Neural-network predictions for known or invented materials:

We ran ML-HSE06 with spin–orbit coupling on the GaSb/Al₀.₃₇₅Ga₀.₆₂₅As₀.₀₆₂₅Sb₀.₉₃₇₅ heterojunction on CdSe(110) (remark: this method failed a lab check) and found that its conduction band offset ΔE_c (positive if lower in GaSb) is 0.23 eV.
We ran an ML model of a dielectric-dependent hybrid with spin–orbit coupling on SrZr0.75Hf0.25O3/Ba0.5Pb0.5ZrO3 on SmScO3(001) (remark: this method failed a lab check) and found that its valence band offset ΔE_v (positive if lower in Ba₀.₅Pb₀.₅ZrO₃) is -1.06 eV.
We ran ML-r²SCAN+U on Ti₁₅SiO₃₂ in P1, triclinic and found that its bulk modulus B_0 is 202 GPa.
We ran ML-r²SCAN+rVV10 with HSE06 band edges on the TiTe₂–1L-GaTe interface (remark: this method failed a lab check) and found that its Φ_Bn is 1.33 eV.
When the (102) surface of BiSnRb in I-42d, tetragonal is calculated with an ML model of the study of adsorption in HSE06+D4 (starting from r²SCAN+rVV10's structures), the HSE06-D4 E_ad of O is 0.40 eV.
We ran ML-r²SCAN+rVV10 on the (1-10) surface of Sr₄Ba₂Si₃Se₃S₉ in P-1, triclinic (from the bulk band edges) and found that its valence band maximum below the vacuum level is 5.01 eV.
When the Pd(001)/SnO2-terminated BaSnO₃(001) interface is calculated with ML-r²SCAN+rVV10 with HSE06 band edges, the Φ_Bn is 0.58 eV.
We ran ML-r²SCAN with HSE06 band edges on Pd₂Ge on top of 6H-SiC(0001) (remark: this method failed a lab check) and found that its Φ_Bn is 1.30 eV.
We ran ML-r²SCAN and r²SCAN+rVV10 on Tl4GeSiSe6 in P1 and found that its high-frequency dielectric constant is 7.96.
When AgPt₂Ca₂ in Immm, orthorhombic is calculated with ML-r2SCAN, the bulk modulus B_0 is 86 GPa.
When the (101) surface of TiZrAs in Pnma, orthorhombic is calculated with ML-r²SCAN+rVV10, the specific surface energy is 2.05 J/m².
We ran ML-HSE06 with spin–orbit coupling on the AlGaAs (Al content 56.25%)/InGaP (In content 75%) heterojunction on InP(001) (remark: this method failed a lab check) and found that its conduction band offset ΔE_c (positive if lower in Al₀.₅₆₂₅Ga₀.₄₃₇₅As) is -0.38 eV.
We ran ML-r2SCAN on Au₁₁Pd₄Cu₁₁V₃Al₉ in P4/mmm, tetragonal and found that its predicted energy gap is 0.00 eV.
We ran ML-r2SCAN on a neutral Al vacancy in Mn2Si2AlP3 in P63/mmc (Al-rich) and found that its ΔE_f is 1.68 eV.
When B₄GaP₅ in P2₁, monoclinic is calculated with ML-r²SCAN, without spin-orbit coupling, over all directions, the electron effective mass is 0.44 mₑ.
When the In₀.₄₃₇₅Ga₀.₅₆₂₅As₀.₅P₀.₅/InGaAs (In content 25%) heterojunction on InP(001) is calculated with ML-HSE06 with spin–orbit coupling (remark: this method failed a lab check), the conduction band offset ΔE_c (positive if lower in In₀.₄₃₇₅Ga₀.₅₆₂₅As₀.₅P₀.₅) is -0.21 eV.
We ran ML-r2SCAN on Mg₃CaSi₂ in C2/m, monoclinic and found that its bulk modulus B_0 is 52 GPa.
When the Y(10-10)–1L-ZrSe₂ interface is calculated with ML-r²SCAN+rVV10, the ideal work of separation (unrelaxed) is 2.38 J/m².
When LaTi3CrAs5 in R-3m is calculated with ML-r2SCAN, the predicted energy gap is 0.00 eV.
We ran ML-r2SCAN on the (116) surface of SnSi₂O₆ in P4₃2₁2, tetragonal and found that its specific surface energy is 1.40 J/m².
When Cu2AlSnSe4 in I-42m is calculated with ML-r2SCAN, the bulk modulus B_0 is 59 GPa.
When amorphous Si63B27Ca10 oxide is calculated with ML-r²SCAN with HSE06's shift (remark: a learned potential made the glass; this method failed a lab check), the predicted optical gap E_opt from Tauc extrapolation is 7.32 eV.
When Ba3PaMo2O16 in Cm is calculated with ML-r2SCAN, the heat of formation is -2.41 eV per atom.
We ran ML-r2SCAN on a-Zr-Ge-Si-B-O (cation ratio Zr:Ge:Si:B = 48:25:20:7) (remark: a learned potential made the glass) and found that its static dielectric constant ε_0 is 12.0.
When the SiGe (Ge content 43.75%)/Si₀.₆₈₇₅Ge₀.₂₈₁₂₅Sn₀.₀₃₁₂₅ heterojunction on Si(001) is calculated with ML-HSE06 with spin–orbit coupling (remark: this method failed a lab check), the valence band offset ΔE_v (positive if lower in Si₀.₆₈₇₅Ge₀.₂₈₁₂₅Sn₀.₀₃₁₂₅) is 0.04 eV.
When Sr₆As₃BrF₂ in P-3m1, trigonal is calculated with ML-r2SCAN, the predicted energy gap is 1.63 eV.
When BL MnAs₂Te₄ is calculated with ML-r²SCAN+rVV10 (remark: this method failed a lab check), the work of separation W_sep is 0.332 J/m².
We ran ML-r2SCAN on a-Al₂O₃ with a crystalline MoVN₂ metal gate (remark: a learned potential made the glass; this method failed a lab check) and found that its eWF is 3.79 eV.
We ran ML-r2SCAN on a dilute Ca solute in Mo in Im-3m and found that its solution energy relative to the elemental solute is 2.86 eV.
When Ga₃NaRb₂F₁₂ in R-3m, rhombohedral is calculated with ML-HSE06, the predicted energy gap is 7.89 eV.
When the (331) surface of V₂BO₄ in Fd-3m, cubic is calculated with ML-r2SCAN, the specific surface energy is 1.78 J/m².
When LiNa₄F₅ in R-3m, rhombohedral is calculated with ML-r²SCAN+rVV10, the electron effective mass is 0.60 mₑ.